Properties predicted by machine learning for real and hypothetical materials (not calculations)

Task: estimate the ML-r²SCAN result for Cs₆MgSeN₆F₉ [C2/m, No. 12].
Answer: volume per atom 21 Å³/atom

Task: estimate the ML-r²SCAN result for ScTi₁₃Nb₃S₃N₈ [P6̄m2, No. 187].
Answer: elastic modulus c11 380 GPa

Q: What does ML-r2SCAN+U give for La₂WO₅ [P4/m, No. 83]?
A: The Poisson's coefficient ν is 0.32.

Q: What does ML-r²SCAN give for the point defect V_Sr⁰ in Sr₃Si₂O₇ [Cmcm, No. 63] (Sr-rich)?
A: The unrelaxed formation energy E_f is 10 eV.

Task: estimate the ML-r²SCAN result for Li₆WN₄ [P4₂/nmc, No. 137] (at 300 K).
Answer: lattice thermal conductivity 10 W/m·K

Task: estimate the ML-r²SCAN result for SrCu2V2O8 [I-42d] (at 300 K).
Answer: percent 4-phonon contribution to τ⁻¹ of heat-carrying phonons 13

Q: What does ML-r²SCAN give for TiNb₅Pt₆W [P1, No. 1]?
A: The Fermi-level DOS including spin-orbit effects is 0.58 per eV per atom.

Task: estimate the ML-r²SCAN result for Sr₂MgMoS₆ [P2₁/c, No. 14].
Answer: lattice vibrational free energy at 50 K 35 meV/atom

Task: estimate the ML-r²SCAN result for a (010) slab of SrMgTi₂O₆ [Pmn2₁, No. 31].
Answer: estimated surface bandgap Eg 2.8 eV

Q: What does ML-r²SCAN give for Gd₂CSe [R3̄m, No. 166]?
A: The density of states at the Fermi level is 0.033 per eV per atom.

Q: What does ML-r²SCAN give for TiPd₃Sn₂ [P3̄m1, No. 164]?
A: The density of states at the Fermi energy is 0.49 per eV per atom.

Task: estimate the ML-r²SCAN result for Ti₄Zn [I4/m, No. 87].
Answer: reflectivity (633 nm) 56 %

Task: estimate the ML-r²SCAN result for Ba₂Ir₆Sb [C2/m, No. 12].
Answer: B/G ratio 2.6

Task: estimate the ML-r²SCAN result for La₃Ga₅ [Cmcm, No. 63].
Answer: lattice vibrational free energy at 50 K 20 meV/atom

Q: What does ML-r2SCAN+U give for CaBa₃Sn₄O₁₂ [Im3̄, No. 204]?
A: The estimated Eg^dir is 2.2 eV.

Task: estimate the ML-r2SCAN+rVV10 result for BiIn₂AsS₂ [P3m1, No. 156].
Answer: volume per atom 28 Å³/atom